Predictions of a model fitted to DFT (not simulated directly)

crystal  symmetry  method  high-frequency dielectric constant ε<sub>∞</sub> (r2SCAN)
rhombohedral Sr<sub>6</sub>Mg<sub>9</sub>Be<sub>5</sub>S<sub>20</sub>  R3m  ML-r²SCAN  4.51